Machine-learning estimates, not calculations

tetragonal Mo<sub>3</sub>B<sub>2</sub>(110)/hexagonal AlB<sub>2</sub>(10-11) junction
functional: ML-r2SCAN+rVV10
work of separation W<sub>sep</sub>: 5.04 J/m²

V(110)/Sr-terminated SrHfO<sub>3</sub>(101)
functional: ML-r2SCAN+rVV10
remark: this method failed a lab check: a work of adhesion's change between two substrates
work of separation W<sub>sep</sub>: 1.73 J/m²

orthorhombic ThS<sub>2</sub>(001)/rhombohedral SnSb<sub>2</sub>Te<sub>4</sub>(0001) junction
functional: ML-r2SCAN+rVV10
work of separation W<sub>sep</sub>: 0.47 J/m²

cubic ScSb(100)/orthorhombic PbZrO<sub>3</sub>(001) junction
functional: ML-r2SCAN+rVV10
remark: this method failed a lab check: work of separation
work of separation W<sub>sep</sub>: 1.28 J/m²

I41md NbP(001) on F-43m TiNiSn(110)
functional: ML-r2SCAN+rVV10
remark: this method failed a lab check: work of separation
work of separation W<sub>sep</sub>: 3.81 J/m²

bcc Ta(110)/tetragonal Mo<sub>5</sub>Si<sub>3</sub>(110) junction
functional: ML-r2SCAN+rVV10
work of separation W<sub>sep</sub>: 4.63 J/m²

tetragonal NiF<sub>2</sub>(100)/rhombohedral NaRhO<sub>2</sub>(10-14) junction
functional: ML-r2SCAN+rVV10
work of separation W<sub>sep</sub>: 0.97 J/m²

P63/mmc C(0001) on I4/mmm NbGa3(112)
functional: ML-r2SCAN+rVV10
work of separation W<sub>sep</sub>: 0.26 J/m²

cubic ScPtSb(100)/cubic CdTe(100) junction
functional: ML-r2SCAN+rVV10
work of separation W<sub>sep</sub>: 1.39 J/m²

tetragonal FePt(001)/orthorhombic ScGe(010) junction
functional: ML-r2SCAN+rVV10
work of separation W<sub>sep</sub>: 3.85 J/m²

rock-salt MgO(100)/tetragonal AlGaAs<sub>2</sub>(100) [zincblende (110)] junction
functional: ML-r2SCAN+rVV10
work of separation W<sub>sep</sub>: 0.51 J/m²

CaCu5-type ThIr<sub>5</sub>(10-10)/orthorhombic Pt<sub>2</sub>Ge<sub>3</sub>(201) junction
functional: ML-r2SCAN+rVV10
work of separation W<sub>sep</sub>: 3.41 J/m²

bcc Mo(100)/tetragonal Ta<sub>4</sub>N<sub>5</sub>(001) junction
functional: ML-r2SCAN+rVV10
work of separation W<sub>sep</sub>: 5.53 J/m²

C15 MgCu<sub>2</sub>(100)/tetragonal PtS(101) junction
functional: ML-r2SCAN+rVV10
remark: this method failed a lab check: work of separation
work of separation W<sub>sep</sub>: 2.29 J/m²

orthorhombic FeAl<sub>3</sub>Si<sub>2</sub>(001)/fcc Al(100) junction
functional: ML-r2SCAN+rVV10
work of separation W<sub>sep</sub>: 2.03 J/m²

cubic ScAl<sub>3</sub>(100)/tetragonal CoPt(100) junction
functional: ML-r2SCAN+rVV10
work of separation W<sub>sep</sub>: 4.4 J/m²

orthorhombic PbCl<sub>2</sub>(001)/tetragonal MgF<sub>2</sub>(100) junction
functional: ML-r2SCAN+rVV10
work of separation W<sub>sep</sub>: 0.31 J/m²

anti-ThCr2Si2-type Gd<sub>2</sub>BiO<sub>2</sub>(001)/cubic V<sub>3</sub>Sn(100) junction
functional: ML-r2SCAN+rVV10
work of separation W<sub>sep</sub>: 2.83 J/m²

monoclinic Pd<sub>7</sub>Se<sub>2</sub>(001)/fcc Au(110) junction
functional: ML-r2SCAN+rVV10
work of separation W<sub>sep</sub>: 2.52 J/m²

tetragonal Zr<sub>5</sub>Te<sub>4</sub>(100)/chalcopyrite CaGeN<sub>2</sub>(110) junction
functional: ML-r2SCAN+rVV10
remark: this method failed a lab check: work of separation
work of separation W<sub>sep</sub>: 0.73 J/m²

hexagonal CuS(0001)/c-BN(110) junction
functional: ML-r2SCAN+rVV10
remark: this method failed a lab check: work of separation
work of separation W<sub>sep</sub>: 0.91 J/m²

cubic LaPb<sub>3</sub>(111)/tetragonal SrAu<sub>2</sub>O<sub>4</sub>(100) junction
functional: ML-r2SCAN+rVV10
remark: this method failed a lab check: work of separation
work of separation W<sub>sep</sub>: 2.55 J/m²

hexagonal Nb<sub>3</sub>S<sub>4</sub>(11-20)/orthorhombic ZrPtGe(001) junction
functional: ML-r2SCAN+rVV10
work of separation W<sub>sep</sub>: 1.39 J/m²

Immm RbO(001) on P21/c ZrO2(111)
functional: ML-r2SCAN+rVV10
work of separation W<sub>sep</sub>: 0.33 J/m²